Properties predicted by machine learning for possibly hypothetical materials:

monoclinic TiSnO$_{3}$ (space group P2$_{1}$/m), substitutional tellurium on the oxygen site by ML-r2SCAN+rVV10 with HSE06 band edges (remark: further charges may be stable) -> transition level above valence band (+1/0) 0.9 eV
monoclinic Mg$_{3}$Se$_{2}$O (space group Cc), selenium-site vacancy by ML-r2SCAN+rVV10 with HSE06 band edges (remark: further charges may be stable) -> transition level above valence band (+1/0) 2.2 eV
CaAgF6 (space group P-1), interstitial Ag by ML-r2SCAN with HSE06 band edges (remark: further charges may be stable) -> transition level above valence band (+1/0) 2.0 eV
triclinic Al$_{2}$Si$_{4}$O$_{11}$ (space group P$\bar{1}$), substitutional erbium on the aluminum site by ML-r2SCAN+rVV10 with HSE06 band edges (remark: further charges may be stable; 4f levels left out) -> transition level above valence band (+1/0) 0.9 eV
Al3GaN4 (space group Cm), interstitial H by ML-r2SCAN with HSE06 band edges (remark: further charges may be stable) -> transition level above valence band (+1/0) 3.3 eV
monoclinic Zr$_{2}$WO$_{7}$ (space group P2$_{1}$/c), substitutional vanadium on the zirconium site by ML-r2SCAN with HSE06 band edges (remark: further charges may be stable) -> transition level above valence band (+1/0) 2.2 eV
triclinic As$_{2}$H$_{2}$Rh$_{2}$S$_{7}$ (space group P$\bar{1}$), arsenic self-interstitial by ML-DD-RSH-CAM (remark: further charges may be stable) -> transition level above valence band (+1/0) 1.3 eV
InVO4 (space group Cmcm), interstitial O by ML-r2SCAN with HSE06 band edges (remark: further charges may be stable) -> transition level above valence band (+1/0) 1.7 eV
cubic ordered Mg$_{0.875}$Zn$_{0.125}$Te (space group F$\bar{4}$3m), substitutional aluminum on the magnesium site by ML-DD-RSH-CAM (remark: further charges may be stable) -> transition level above valence band (+1/0) 3.2 eV
monoclinic BiAsO$_{4}$ (space group C2/c), oxygen self-interstitial by ML-r2SCAN with HSE06 band edges (remark: further charges may be stable) -> transition level above valence band (+1/0) 1.3 eV
triclinic Ba$_{2}$Ca$_{3}$Co$_{2}$N$_{4}$ (space group P$\bar{1}$), substitutional iron on the cobalt site by ML-HSE06 (remark: further charges may be stable) -> transition level above valence band (+1/0) 0.7 eV
tetragonal CuInGeSe$_{4}$ (space group I$\bar{4}$), substitutional zinc on the indium site by ML-HSE06 (remark: further charges may be stable) -> transition level above valence band (+1/0) 0.0 eV
PbO (space group P4/nmm), V on Pb's site by ML-HSE06 (remark: further charges may be stable) -> transition level above valence band (+1/0) 1.6 eV
hexagonal YScO$_{3}$ (space group P6$_{3}$cm), substitutional zirconium on the scandium site by ML-HSE06 (remark: further charges may be stable) -> transition level above valence band (+1/0) 4.2 eV
cubic CdS (space group F$\bar{4}$3m), sulfur self-interstitial by ML-HSE06 (remark: further charges may be stable) -> transition level above valence band (+1/0) 0.6 eV
orthorhombic PNF$_{2}$ (space group Cmc2$_{1}$), substitutional sulfur on the nitrogen site by ML-HSE06 (remark: further charges may be stable) -> transition level above valence band (+1/0) 3.6 eV
tetragonal BeIn$_{2}$S$_{4}$ (space group I$\bar{4}$2m), substitutional nitrogen on the sulfur site by ML-r2SCAN with HSE06 band edges (remark: further charges may be stable) -> transition level above valence band (+1/0) 0.5 eV
cubic ordered Mg$_{0.25}$Cd$_{0.75}$S (space group P$\bar{4}$3m), substitutional sodium on the magnesium site by ML-r2SCAN+rVV10 with HSE06 band edges (remark: further charges may be stable) -> transition level above valence band (+1/0) 0.3 eV
monoclinic K$_{2}$TeI$_{6}$ (space group P2$_{1}$/c), substitutional barium on the potassium site by ML-r2SCAN+rVV10 with HSE06 band edges (remark: further charges may be stable) -> transition level above valence band (+1/0) 1.5 eV
double perovskite Ba$_{2}$InSbO$_{6}$, substitutional potassium on the barium site by ML-DD-RSH-CAM (remark: further charges may be stable) -> transition level above valence band (+1/0) 0.8 eV
hexagonal ScAlCO (space group P6$_{3}$mc), substitutional niobium on the scandium site by ML-r2SCAN with HSE06 band edges (remark: further charges may be stable) -> transition level above valence band (+1/0) 1.6 eV
monoclinic BaIn$_{2}$O$_{4}$ (space group P2$_{1}$/m), substitutional tin on the indium site by ML-DD-RSH-CAM (remark: further charges may be stable) -> transition level above valence band (+1/0) 5.1 eV
tetragonal CdBe$_{3}$Se$_{4}$ (space group I$\bar{4}$2m), selenium self-interstitial by ML-r2SCAN with HSE06 band edges (remark: further charges may be stable) -> transition level above valence band (+1/0) 0.6 eV
tetragonal CSe$_{2}$ (space group I$\bar{4}$2d), carbon-site vacancy by ML-DD-RSH-CAM (remark: further charges may be stable) -> transition level above valence band (+1/0) 0.2 eV